{"compound": "FeGe/6H-SiC(0001̄) Schottky junction", "method": "ML-r2SCAN", "interfacial energy [J m⁻²]": 2.2}
{"compound": "Yb/N-terminated diamond(100) Schottky junction", "method": "ML-r2SCAN", "interfacial energy [J m⁻²]": 0.8}
{"compound": "NbIr on SiGe(110)", "method": "ML-r2SCAN", "interfacial energy [J m⁻²]": 0.4}
{"compound": "Ti2Ga3 on α-Ga2O3(0001)", "method": "ML-r2SCAN", "interfacial energy [J m⁻²]": -0.5}
{"compound": "LaC₂/diamond(110) Schottky junction", "method": "ML-r2SCAN", "interfacial energy [J m⁻²]": 3.7}
{"compound": "Hf₂Pd/c-BN(001) Schottky junction", "method": "ML-r2SCAN", "interfacial energy [J m⁻²]": 2.3}
{"compound": "BePd/InAlAs₂(110) Schottky junction", "method": "ML-r2SCAN", "interfacial energy [J m⁻²]": 0.8}
{"compound": "La₃Sn₇/diamond(111) Schottky junction", "method": "ML-r2SCAN", "interfacial energy [J m⁻²]": 3.2}